ML-r2SCAN+rVV10 predicts that C₁₃H₁₃N₃O₆ (space group P1̄) has a ΔE(VB1–VB2) of 0.043 eV.

ML-r2SCAN predicts that Ba₈RhFe₂Sb (space group P2/m) has an interband ε2 at 3 eV of 7.9.